Predictions of a model fitted to DFT for known or invented materials (not calculations).

We ran ML-r2SCAN on monoclinic EuF7Pb (space group #4) and found that its incompressibility is 43 GPa.
When Zr2ZnRh5B (space group I4mm) is calculated with ML-r2SCAN, the incompressibility is 212 GPa.
We ran ML-r2SCAN on tetragonal Gd5O4W (space group #87) and found that its incompressibility is 131 GPa.
When orthorhombic Ag4O7P2 (space group #63) is calculated with ML-r2SCAN, the incompressibility is 74 GPa.
When trigonal FeO6RuZn (space group #149) is calculated with ML-r²SCAN+U, the incompressibility is 147 GPa.
When tetragonal GaNb6Pt (space group #139) is calculated with ML-r²SCAN+rVV10, the incompressibility is 194 GPa.
We ran ML-r2SCAN on tetragonal Al4MnNi5 (space group #123) and found that its incompressibility is 169 GPa.
When orthorhombic AlGa33La23Sc14 (space group #25) is calculated with ML-r2SCAN, the incompressibility is 61 GPa.
When hexagonal Cu3ILa5 (space group #193) is calculated with ML-r2SCAN, the incompressibility is 43 GPa.
When U2Ta6O19 (space group Cmcm) is calculated with ML-r²SCAN+U, the incompressibility is 197 GPa.
When ZrTi5 (space group Pmma) is calculated with ML-r2SCAN, the incompressibility is 106 GPa.
When tetragonal CaWO4 (calcium tungstate) (space group #88) is calculated with ML-r2SCAN, the incompressibility is 86 GPa.